{"formula": "Sr₅TaSbN₄", "sg": "P4/nmm, #129", "case": "T/K = 300", "xc": "ML-r²SCAN+rVV10", "lattice thermal conductivity κ_L [W/(m·K)]": 2.48}
{"formula": "SrBi₂O₄", "sg": "P2₁/m, #11", "case": "T/K = 300", "xc": "ML-r²SCAN+U", "lattice thermal conductivity κ_L [W/(m·K)]": 2.63}
{"formula": "Ca₃(SeO₄)(CO₃)₂", "sg": "P2₁, #4", "case": "T/K = 300", "xc": "ML-r²SCAN", "lattice thermal conductivity κ_L [W/(m·K)]": 1.21}
{"formula": "LiPO₃", "sg": "R3̄, #148", "case": "T/K = 300", "xc": "ML-r²SCAN", "lattice thermal conductivity κ_L [W/(m·K)]": 12.7}
{"formula": "LiLuBi₂SeS₄", "sg": "R3m, #160", "case": "T/K = 300", "xc": "ML-r²SCAN+rVV10", "lattice thermal conductivity κ_L [W/(m·K)]": 1.93}
{"formula": "Na₂SrCu(PO₄)₂", "sg": "P3̄, #147", "case": "T/K = 300", "xc": "ML-r²SCAN", "lattice thermal conductivity κ_L [W/(m·K)]": 1.54}
{"formula": "Tb₂GeO₄Se", "sg": "Pbcm, #57", "case": "T/K = 300", "xc": "ML-r²SCAN", "lattice thermal conductivity κ_L [W/(m·K)]": 2.89}
{"formula": "ordered Mg₀.₅Cd₀.₅Se", "sg": "I4̄2d, #122", "case": "T/K = 300", "xc": "ML-r²SCAN+rVV10", "lattice thermal conductivity κ_L [W/(m·K)]": 5.5}
{"formula": "Sc₃InO₆", "sg": "R3, #146", "case": "T/K = 300", "xc": "ML-r²SCAN", "lattice thermal conductivity κ_L [W/(m·K)]": 11.6}
{"formula": "EuGaO3", "sg": "Pnma", "case": "at 300 K", "xc": "ML-r²SCAN+U", "lattice thermal conductivity κ_L [W/(m·K)]": 6.1}
{"formula": "PbSbO₂I", "sg": "Cmcm, #63", "case": "T/K = 300", "xc": "ML-r²SCAN", "lattice thermal conductivity κ_L [W/(m·K)]": 1.88}
{"formula": "Sr3ZrScSe7", "sg": "C2/c", "case": "at 300 K", "xc": "ML-r²SCAN", "lattice thermal conductivity κ_L [W/(m·K)]": 1.13}
{"formula": "ordered SrHf₀.₇₅Zr₀.₂₅O₃", "sg": "P6₃cm, #185", "case": "T/K = 300", "xc": "ML-r²SCAN+U", "lattice thermal conductivity κ_L [W/(m·K)]": 2.42}
{"formula": "AgGaSSe", "sg": "I212121", "case": "at 300 K", "xc": "ML-r²SCAN+rVV10", "lattice thermal conductivity κ_L [W/(m·K)]": 0.59}
{"formula": "SrIn₂SnO₆", "sg": "R3̄, #148", "case": "T/K = 300", "xc": "ML-r²SCAN", "lattice thermal conductivity κ_L [W/(m·K)]": 8.5}
{"formula": "ZnSn₂O₄", "sg": "Pbcm, #57", "case": "T/K = 300", "xc": "ML-r²SCAN", "lattice thermal conductivity κ_L [W/(m·K)]": 2.75}
{"formula": "In₂TiSe₅", "sg": "P1̄, #2", "case": "T/K = 300", "xc": "ML-r²SCAN+rVV10", "lattice thermal conductivity κ_L [W/(m·K)]": 0.94}
{"formula": "AgTlAs₂S₆", "sg": "R3, #146", "case": "T/K = 300", "xc": "ML-r²SCAN+rVV10", "lattice thermal conductivity κ_L [W/(m·K)]": 0.49}
{"formula": "AgMgAlS₃", "sg": "Cc, #9", "case": "T/K = 300", "xc": "ML-r²SCAN+rVV10", "lattice thermal conductivity κ_L [W/(m·K)]": 1.86}
{"formula": "MgVO(AsO₄)", "sg": "P2₁2₁2₁, #19", "case": "T/K = 300", "xc": "ML-r²SCAN", "lattice thermal conductivity κ_L [W/(m·K)]": 1.54}
{"formula": "Bi₂CCl₂", "sg": "P3̄m1, #164", "case": "T/K = 300", "xc": "ML-r²SCAN+rVV10", "lattice thermal conductivity κ_L [W/(m·K)]": 3.21}
{"formula": "Na2MnSnGeSe6", "sg": "P-1", "case": "at 300 K", "xc": "ML-r²SCAN+rVV10", "lattice thermal conductivity κ_L [W/(m·K)]": 0.69}
{"formula": "BiScIrO₆", "sg": "P3̄1c, #163", "case": "T/K = 300", "xc": "ML-r²SCAN", "lattice thermal conductivity κ_L [W/(m·K)]": 2.33}
{"formula": "Ba₂Al₅PtSeO₁₃", "sg": "P1̄, #2", "case": "T/K = 300", "xc": "ML-r²SCAN", "lattice thermal conductivity κ_L [W/(m·K)]": 3.8}
{"formula": "Co₂CdO₄", "sg": "I4₁/a, #88", "case": "T/K = 300", "xc": "ML-r²SCAN", "lattice thermal conductivity κ_L [W/(m·K)]": 16.7}
{"formula": "KErS₂", "sg": "R3̄m, #166", "case": "T/K = 300", "xc": "ML-r²SCAN+rVV10", "lattice thermal conductivity κ_L [W/(m·K)]": 5.5}
{"formula": "Ba4AgSn3As7", "sg": "P-1", "case": "at 300 K", "xc": "ML-r²SCAN+rVV10", "lattice thermal conductivity κ_L [W/(m·K)]": 0.67}
{"formula": "RbBaYSe₃", "sg": "C2/m, #12", "case": "T/K = 300", "xc": "ML-r²SCAN+rVV10", "lattice thermal conductivity κ_L [W/(m·K)]": 2.13}
{"formula": "MgIr₂Te₄", "sg": "Fd3̄m, #227", "case": "T/K = 300", "xc": "ML-r²SCAN+rVV10", "lattice thermal conductivity κ_L [W/(m·K)]": 11.8}
{"formula": "RbBO₂", "sg": "R3̄c, #167", "case": "T/K = 300", "xc": "ML-r²SCAN", "lattice thermal conductivity κ_L [W/(m·K)]": 0.77}
{"formula": "La₃ScO₆", "sg": "Pmn2₁, #31", "case": "T/K = 300", "xc": "ML-r²SCAN+U", "lattice thermal conductivity κ_L [W/(m·K)]": 2.39}
{"formula": "Ca₅Sc₂Zn₂Au₂O₁₃", "sg": "P2, #3", "case": "T/K = 300", "xc": "ML-r²SCAN", "lattice thermal conductivity κ_L [W/(m·K)]": 3.48}